Estimated by a model fitted to DFT

tetragonal TiAlN2(001) [rock salt (100)]/C15 LuIr2(110) interface by ML-r²SCAN+rVV10 → work of separation (WoS) 3.34 J m-2
rock-salt PaN(111)/hexagonal MoTe2(0001) interface by ML-r²SCAN+rVV10 (remark: this method failed a lab check: work of separation) → work of separation (WoS) 1.89 J m-2
rhombohedral SrNiF6(10-10)/hexagonal GaN(0001)A interface by ML-r²SCAN+rVV10 → work of separation (WoS) 1.52 J m-2
Fd-3m MgCu2(111) on Pa-3 PdAs2(111) by ML-r²SCAN+rVV10 → work of separation (WoS) 2.6 J m-2
cubic SrF2(110)/cubic CoCr2O4(110) interface by ML-r²SCAN+rVV10 → work of separation (WoS) 1.02 J m-2
trigonal PtSe2(0001)/hexagonal ZrB2(0001) interface by ML-r²SCAN+rVV10 → work of separation (WoS) 2.59 J m-2
rhombohedral Sr3P2O8(01-12)/tetragonal HfO2(100) interface by ML-r²SCAN+rVV10 → work of separation (WoS) 1.8 J m-2
stannite Cu2CdSnTe4(001)/tetragonal Sr2TiO4(001) interface by ML-r²SCAN+rVV10 → work of separation (WoS) 0.53 J m-2
cubic HfN(100)/fluorite-type PrH2(110) interface by ML-r²SCAN+rVV10 → work of separation (WoS) 1.36 J m-2
I4/mmm Y2BiO2(101) on P4/mmm CoPt(100) by ML-r²SCAN+rVV10 → work of separation (WoS) 2.36 J m-2
chalcopyrite MgGeP2(001)/cubic YN(100) interface by ML-r²SCAN+rVV10 → work of separation (WoS) 1.44 J m-2
fcc Co(110)/trigonal SiO2(01-11) interface by ML-r²SCAN+rVV10 (remark: this method failed a lab check: work of separation) → work of separation (WoS) 1.77 J m-2
orthorhombic Ru5Si3(010)/orthorhombic Pd7Se4(110) interface by ML-r²SCAN+rVV10 → work of separation (WoS) 3.3 J m-2
Cd(0001) on SiO2(001) (α-cristobalite structure) by ML-r²SCAN+rVV10 (remark: this method failed a lab check: a work of adhesion's change between two substrates) → interfacial cleavage energy 0.91 J m-2
tetragonal CoGa3(111)/trigonal Ag2BaS2(0001) interface by ML-r²SCAN+rVV10 (remark: this method failed a lab check: work of separation) → work of separation (WoS) 1.32 J m-2
La(111) coating on Nb2C(01−12) (anti-CdI2 structure) by ML-r²SCAN+rVV10 (remark: this method has passed no lab check, and failed one on pairs that react) → interfacial cleavage energy 2.75 J m-2
hexagonal Tb(0001)/hexagonal GaS(0001) interface by ML-r²SCAN+rVV10 (remark: this method failed a lab check: work of separation) → work of separation (WoS) 2.43 J m-2
Ag(001) coating on TiSi(110) (FeB structure) by ML-r²SCAN+rVV10 (remark: this method has passed no lab check, and failed one on pairs that react) → interfacial cleavage energy 2 J m-2
orthorhombic BaPd(111)/tetragonal Ni3P(100) interface by ML-r²SCAN+rVV10 → work of separation (WoS) 2.32 J m-2
orthorhombic AlO2H(100)/orthorhombic Na2PtO2(011) interface by ML-r²SCAN+rVV10 → work of separation (WoS) 0.57 J m-2
P21/m MoTe2(001) on F-43m AgI(111)B by ML-r²SCAN+rVV10 (remark: this method failed a lab check: work of separation) → work of separation (WoS) 0.23 J m-2
Cmc21 ZrGeTe4(010) on Pnma GeSe(001) by ML-r²SCAN+rVV10 → work of separation (WoS) 0.2 J m-2
hexagonal C(0001)/trigonal BaMg2As2(0001) interface by ML-r²SCAN+rVV10 (remark: this method failed a lab check: work of separation) → work of separation (WoS) 0.34 J m-2
tetragonal KAgO(101)/cubic Ba2MgWO6(111) interface by ML-r²SCAN+rVV10 → work of separation (WoS) 0.91 J m-2